In place of calculations or measurements, all entries below give a machine-learned model's estimate of what the named method would yield. Some random noise has been added.

The surrogate DFT (r2SCAN) data give the segregation energy (best interface site versus semiconductor bulk, negative values favour pile-up) for interstitial F in the interfacial region of NiGa (CsCl type)/silicon(001) (remark: an idealized interface) as about -1.2 eV.
Density functional theory with surrogate DFT (r2SCAN) puts the segregation energy (negative when the best interface site is more stable than a site inside the semiconductor) for the S-on-Si substitution sitting between the rhodium silicide (FeSi type) film and the silicon(110) surface (remark: an idealized interface) at about -2.0 eV.
The segregation energy (negative when the best interface site is more stable than a site inside the semiconductor) that surrogate DFT (r2SCAN) assigns to Zn at an interstitial site placed at the scandium (hcp)-on-germanium(110) interface (remark: an idealized interface) is -2.6 eV.
With the surrogate DFT (r2SCAN) functional, the interfacial segregation energy for the osmium (hcp)/silicon(001) interface with a substitutional B atom (remark: an idealized interface) works out to -0.7 eV.
With surrogate DFT (r2SCAN), the best-site segregation energy (interface minus semiconductor interior) for the Ni3Ge (Cu3Au type)/silicon(001) interface with one Ge atom in place of a host Si atom (remark: an idealized interface) is 0.0 eV.
System: C on a host lattice site placed at the PtZn (relaxed from COD 1522602)-on-SiGe(110) interface (remark: an idealized interface); functional: surrogate DFT (r2SCAN); dopant segregation energy (positive if the dopant prefers the semiconductor interior to every interface site): -0.7 eV.
In surrogate DFT (r2SCAN), the segregation energy per dopant atom associated with the C_Si substitutional defect at the buried interface of NbCr2 (relaxed from COD 1524739)-covered silicon(111) (remark: an idealized interface) is -1.22 eV.
The surrogate DFT (r2SCAN) value of the segregation energy for P occupying one Si site sitting between the niobium carbide film and the SiGe(110) surface (remark: an idealized interface) is -1.6 eV.
